Machine-learning estimates, not calculations

Within ML-r2SCAN+rVV10, Na(110)/NbN(110) (rock salt type) (remark: this method has passed no lab check, and failed one on pairs that react) is found to have a work of separation of 1.6 J/m².
Within ML-r2SCAN+rVV10, Nb5Se4(100) grown on BeS(110) (remark: this method failed a lab check: work of separation) is found to have a work of separation of 0.67 J/m².
Sc5Si3(10-10) grown on AgLaOS(102) was studied in ML-r2SCAN+rVV10 (remark: this method failed a lab check: work of separation), where its work of separation equals 2.2 J/m².
P3121 GeO2(10-11) on F-43m InAs(110) was studied in ML-r2SCAN+rVV10, where its work of separation equals 0.92 J/m².
Fm-3m Rh2P(111) on C2/m Y2Si2O7(110) was studied in ML-r2SCAN+rVV10 (remark: this method failed a lab check: work of separation), where its work of separation equals 0.98 J/m².
LaCu2(0001) grown on CaTe(100) was studied in ML-r2SCAN+rVV10 (remark: this method failed a lab check: work of separation), where its work of separation equals 0.9 J/m².
Cu3TaSe4(110) grown on CaTiO3(100) was studied in ML-r2SCAN+rVV10, where its work of separation equals 0.81 J/m².
R-3m KErS2(10-14) on C2/m SrBi2O4(100) was studied in ML-r2SCAN+rVV10, where its work of separation equals 0.36 J/m².
Within ML-r2SCAN+rVV10, TaC(100) grown on AuZn(110) is found to have a work of separation of 1.82 J/m².
Within ML-r2SCAN+rVV10, Zn(0001)/TiSi(210) (FeB type) (remark: this method has passed no lab check, and failed one on pairs that react) is found to have a work of separation of 1.91 J/m².
RuAl(100) grown on cubic CdS(110) was studied in ML-r2SCAN+rVV10 (remark: this method failed a lab check: work of separation), where its work of separation equals 2.56 J/m².
Ir(111) grown on Y5Si3(0001) was studied in ML-r2SCAN+rVV10, where its work of separation equals 4.37 J/m².